Estimated by a model fitted to DFT

3C-SiC, Ag-N pair (Ag_{C}–N_{C})
functional: ML-HSE06
binding energy for Ag_{C}′′′ + N_{C}• ⇌ (Ag_{C}-N_{C})′′ (positive if bound): 1.58 eV

wurtzite ZnO [P63mc], Si on Zn's site next to interstitial Ni
functional: surrogate HSE06
binding energy for Si_{Zn}•• + Niᵢ• ⇌ (Si_{Zn}-Niᵢ)••• (positive if bound): -1.2 eV

2H-WSe₂ [P6₃/mmc], C-Hf pair (C_{Se}–Hf_{W})
functional: ML-predicted HSE06
binding energy for C_{Se}′ + Hf_{W}′ ⇌ (C_{Se}-Hf_{W})′′ (positive if bound): 0.15 eV

GaSb, vacancy-mediated Sr diffusion on the Ga sublattice, 4- charge state
functional: ML-predicted r2SCAN
migration barrier: 2.29 eV

cubic Sc2O3 [Ia-3], S on O's site next to Si on Sc's site
functional: ML-HSE06
binding energy for S_{O}× + Si_{Sc}• ⇌ (S_{O}-Si_{Sc})• (positive if bound): 1.21 eV

alpha-quartz SiO2 [P3221], Mg on Si's site next to interstitial O
functional: ML-predicted HSE06
remark: shallow levels aren't counted
trap level Et − Ev (0/−1): 2.66 eV

Ge, Ti-O pair (Ti_{Ge}–Oᵢ)
functional: estimated HSE06
binding energy for neutral pair from neutral constituents (positive if bound): 0.57 eV

ZnS [F-43m], migration of the Ta interstitial, zinc-blende, 2+ charge state
functional: estimated r2SCAN
migration barrier: 1.19 eV

monoclinic HfO₂, H-Na pair (Hᵢ–Naᵢ)
functional: surrogate HSE06
binding energy for neutral pair from neutral constituents (positive if bound): 3.38 eV

wurtzite GaN [P63mc], La on Ga's site next to interstitial C
functional: surrogate HSE06
binding energy for neutral pair from neutral constituents (positive if bound): 0.42 eV

ZnSe, Te-Cr pair (Te_{Se}–Crᵢ)
functional: surrogate HSE06
remark: shallow levels aren't counted
trap depth Ec − Et (+1/0): 0.76 eV

C [Fd-3m], interstitial Cr next to interstitial Cu
functional: ML-estimated HSE06
remark: shallow levels aren't counted
trap level Et − Ev (+2/+1): 1.32 eV

AlN, As-Ga pair (As_{N}–Ga_{Al})
functional: ML-predicted HSE06
binding energy for Fermi energy at mid-gap (positive if bound): 0.14 eV

rutile SnO2 [P42/mnm], Ca on Sn's site next to Si on Sn's site
functional: ML-predicted HSE06
remark: shallow levels aren't counted
trap level Et − Ev (0/−1): 1.08 eV

zinc-blende GaAs [F-43m], C on As's site next to Cl on As's site
functional: ML-estimated HSE06
remark: shallow levels aren't counted
trap level Et − Ev (0/−1): 1.21 eV

HfZrO₄ [Pc], W-Cr pair (W_{Hf}–Crᵢ), an ordered alloy
functional: ML-HSE06
binding energy for W_{Hf}•• + Crᵢ••• ⇌ (W_{Hf}-Crᵢ)••••• (positive if bound): -0.55 eV

θ-Al2O3 [C2/m], C on O's site next to Sn on Al's site
functional: surrogate HSE06
binding energy for C_{O}′′ + Sn_{Al}• ⇌ (C_{O}-Sn_{Al})′ (positive if bound): 2.72 eV

beta-Si₃N₄, I-Ti pair (I_{N}–Ti_{Si})
functional: ML-estimated HSE06
remark: shallow levels aren't counted
trap level Et − Ev (+1/0): 3.63 eV

InGaZnO4 [P2/m], Fe on Ga's site next to Zn on Ga's site, an ordered alloy
functional: ML-HSE06
binding energy for neutral pair from neutral constituents (positive if bound): 0.37 eV

ceria (CeO2) [Fm-3m], B on Ce's site next to Ti on Ce's site
functional: ML-predicted HSE06
remark: shallow levels aren't counted
trap level Et − Ev (−2/−3): 3.42 eV

diamond cubic Si [Fd-3m], Pd on Si's site next to interstitial C
functional: estimated HSE06
binding energy for Pd_{Si}′ + Cᵢ× ⇌ (Pd_{Si}-Cᵢ)′ (positive if bound): 1.71 eV

2H-WS₂, Ag-Mo pair (Ag_{W}–Mo_{W})
functional: ML-estimated HSE06
binding energy for Ag_{W}× + Mo_{W}× ⇌ (Ag_{W}-Mo_{W})× (positive if bound): -0.01 eV

baddeleyite (ZrO₂), Ca-Lu pair (Ca_{Zr}–Lu_{Zr})
functional: ML-predicted HSE06
remark: shallow levels aren't counted
trap level Et − Ev (+1/0): 0.44 eV

rhombohedral LaAlO3 [R-3c], Sr on La's site next to W on Al's site
functional: ML-HSE06
binding energy for Sr_{La}′ + W_{Al}••• ⇌ (Sr_{La}-W_{Al})•• (positive if bound): 0.51 eV